Formula	Symmetry	System	Method	Solution energy relative to the elemental solute [eV]
Ir (iridium)	#194	Y as a dilute alloying solute	ML-r2SCAN	-0.66